Calculated results with some random noise added

Within approximate HSE06, fluorine at an oxygen site beside carbon on the oxygen site in monoclinic HfO2 (P21/c) (remark: C_O–F_O(+5) may not be converged) is found to have a ε(+5/+4) above the valence band maximum of 1.71 eV.